Crystal  Functional  Remark  Schottky barrier Φn [eV]
AuSn4(001)/Mg3Sb2(0001) Schottky contact  ML-r2SCAN+rVV10 with HSE06 band edges  this method failed a lab check  0.42
TaP(101)/TeO3(01-12) Schottky contact  ML-r2SCAN+rVV10 with HSE06 band edges  this method failed a lab check  -0.20
P63/mmc Mg(0001) on P42/mnm SnO2(100), fit 3  ML-r2SCAN+rVV10 with HSE06 band edges  this method failed a lab check  -0.74
Zr5Si3(10-10)/Ge2ON2(100) Schottky contact  ML-r2SCAN+rVV10 with HSE06 band edges  this method failed a lab check  1.27
NbIr(100)/B4C(010) Schottky contact  ML-r2SCAN+rVV10 with HSE06 band edges  this method failed a lab check  2.26
Ag(111)/BeAl2O4(101) Schottky contact  ML-r2SCAN+rVV10 with HSE06 band edges  this method failed a lab check  4.43
P42/mnm IrO2(110) on Pnma GdAlO3(100)  ML-r2SCAN+rVV10 with HSE06 band edges  this method failed a lab check; 4f levels left out  4.01
Ti2AlC(0001)/Mg3Sb2(0001) Schottky contact, lattice match 2  ML-r2SCAN+rVV10 with HSE06 band edges  this method failed a lab check  -0.37
RuO2(100)/SnO2(101) Schottky contact  ML-r2SCAN+rVV10 with HSE06 band edges  this method failed a lab check  0.55
P63/mmc Ti2InN(0001) on R-3m Bi2Se3(0001), fit 2  ML-r2SCAN+rVV10 with HSE06 band edges  this method failed a lab check  -0.58
R-3m Sb(01-15) on I4mm BaSrTi2O6(110) [perovskite (100)]  ML-r2SCAN+rVV10 with HSE06 band edges  this method failed a lab check  0.65
NbRu(111)/InF3(01-12) Schottky contact, lattice match 2  ML-r2SCAN+rVV10 with HSE06 band edges  this method failed a lab check  0.25
Zr3Te(100)/CuAlSe2(101) Schottky contact  ML-r2SCAN+rVV10 with HSE06 band edges  this method failed a lab check  0.84
Al(111)/AlPO4(0001) Schottky contact  ML-r2SCAN+rVV10 with HSE06 band edges  this method failed a lab check  2.76
Pm-3m TmAu(110) on F-43m BP(110)  ML-r2SCAN+rVV10 with HSE06 band edges  this method failed a lab check; 4f levels left out  1.30
Fd-3m LaRu2(100) on R-3 NaBiO3(0001)  ML-r2SCAN+rVV10 with HSE06 band edges  this method failed a lab check  -0.76
Hf3Si2(100)/Ba2ZnN2(001) Schottky contact, lattice match 2  ML-r2SCAN+rVV10 with HSE06 band edges  this method failed a lab check  0.16
In(110)/MgTa2O6(101) Schottky contact  ML-r2SCAN+rVV10 with HSE06 band edges  this method failed a lab check  0.59
NiTe2(0001)/SiGe(110) Schottky contact  ML-r2SCAN+rVV10 with HSE06 band edges  this method failed a lab check  0.67
TaRu(101)/Rb2C3(011) (Fmmm) Schottky contact  ML-r2SCAN+rVV10 with HSE06 band edges  this method failed a lab check  1.04
ZrTe3(001)/ScAl3N4(010) [wurtzite (11-20)] Schottky contact  ML-r2SCAN+rVV10 with HSE06 band edges  this method failed a lab check  3.78
AuSn4(010)/GeSe(100) Schottky contact  ML-r2SCAN+rVV10 with HSE06 band edges  this method failed a lab check  0.69
YSi(111)/cubic ZnS(110) Schottky contact  ML-r2SCAN+rVV10 with HSE06 band edges  this method failed a lab check  1.21
Pm-3m LaMg(100) on F-43m AlSb(110)  ML-r2SCAN+rVV10 with HSE06 band edges  this method failed a lab check  0.85
Fm-3m TiN(100) on F-43m GaP(100)  ML-r2SCAN+rVV10 with HSE06 band edges  this method failed a lab check  1.21
MnSb(10-10)/RbHoSe2(10-14) Schottky contact  ML-r2SCAN+rVV10 with HSE06 band edges  this method failed a lab check; 4f levels left out  1.22
Hf5Al3N(10-10)/HfSiO4(101) Schottky contact  ML-r2SCAN+rVV10 with HSE06 band edges  this method failed a lab check  2.60
Cu(111)/Ta3N5(110) Schottky contact  ML-r2SCAN+rVV10 with HSE06 band edges  this method failed a lab check  0.28
Zr5Te4(100)/GeSe(001) Schottky contact  ML-r2SCAN+rVV10 with HSE06 band edges  this method failed a lab check  0.73
NiGe(101)/WS2(0001) Schottky contact  ML-r2SCAN+rVV10 with HSE06 band edges  this method failed a lab check  0.64
Ta2AlC(0001)/InF3(0001) Schottky contact  ML-r2SCAN+rVV10 with HSE06 band edges  this method failed a lab check  0.26
C2/m TaAs2(20-1) on I4/mmm Ca4Sb2O(001)  ML-r2SCAN+rVV10 with HSE06 band edges  this method failed a lab check  1.04